Compound	Space group	Method	Lowest plasma frequency [eV]
Y2Si2Ag2Sn	Cmcm	ML-r2SCAN	2.33
Sc2Rh2P	P4/mbm	ML-r2SCAN	3.12